Estimates for ideal, clean interfaces

- TaTe₂(201̄) on CoPt(101): estimated r2SCAN+rVV10 work per unit area to separate the interface into two free surfaces 1.3 J m-2